Estimated by a model fitted to DFT

surrogate r2SCAN+rVV10 gives the WSi-terminated W5Si3(110)–Ca(001) interface (remark: this method has passed no lab check, and failed one on pairs that react) a work of separation of 2.5 J/m².